| compound | space group | functional | absorption threshold for vertical transitions at α = 10 μm⁻¹ [eV] |
|---|---|---|---|
| Sn2KCsSb2 | P-3m1 | ML-r²SCAN+rVV10 shifted to the HSE06 gap | 1.52 |
| Ba2Sr2O7 | P4/m | ML-r²SCAN+rVV10 shifted to the HSE06 gap | 5.59 |
| Sr2Cs2SbAsO6 | P-3 | ML-r²SCAN shifted to the HSE06 gap | 4.93 |
| CaPtC4N4 | I4/m | ML-r²SCAN+rVV10 shifted to the HSE06 gap | 4.59 |
| CaW2O9P2 | C2/c | ML-r²SCAN+U shifted to the HSE06 gap | 3.50 |
| CdI | P-3m1 | ML-r²SCAN+rVV10 shifted to the HSE06 gap | 3.38 |
| CdNa2Ge2S6 | Cc | ML-r²SCAN shifted to the HSE06 gap | 4.07 |
| LiNaKP7 | P-1 | ML-r²SCAN shifted to the HSE06 gap | 3.01 |
| AgBS4O14 | P21/c | ML-r²SCAN shifted to the HSE06 gap | 8.22 |
| CdK2Rb2Sb2 | R-3m | ML-r²SCAN+rVV10 shifted to the HSE06 gap | 2.32 |
| hexacelsian (barium aluminosilicate) | P-3 | ML-r²SCAN shifted to the HSE06 gap | 8.12 |
| HPTeO5 | P-1 | ML-r²SCAN shifted to the HSE06 gap | 5.60 |
| C8H7AsO2 | P21 | ML-r²SCAN+rVV10 shifted to the HSE06 gap | 4.47 |
| AlYSr2O5 | P21/c | ML-r²SCAN shifted to the HSE06 gap | 6.65 |
| CaNCl | P21/m | ML-r²SCAN+U+rVV10 shifted to the HSE06 gap | 4.06 |
| BaTlNi5O11 | C2 | ML-r²SCAN+U shifted to the HSE06 gap | 2.41 |
| BiLiKF6 | P-31c | ML-r²SCAN shifted to the HSE06 gap | 4.36 |
| VSn2CsF8 | P-1 | ML-r²SCAN+U+rVV10 shifted to the HSE06 gap | 5.45 |
| MgH5C8NO2 | Pm | ML-r²SCAN+rVV10 shifted to the HSE06 gap | 4.21 |
| BiTl3I4Br2 | C2 | ML-r²SCAN+rVV10 shifted to the HSE06 gap | 3.26 |
| MgBi4S7 | C2/m | ML-r²SCAN shifted to the HSE06 gap | 2.49 |
| Fe4Ba3SrO12 | P-1 | ML-r²SCAN+U shifted to the HSE06 gap | 1.76 |
| CoO2 | C2/m | ML-r²SCAN+U+rVV10 shifted to the HSE06 gap | 2.94 |
| Cu2MgO4 | I41/amd | ML-r²SCAN+U shifted to the HSE06 gap | 3.19 |